{"compound": "ScZrRuIr", "space_group": "F-43m", "system": "(110)-oriented surface", "method": "ML-r2SCAN meta-GGA", "specific surface energy [J/m²]": 2.2}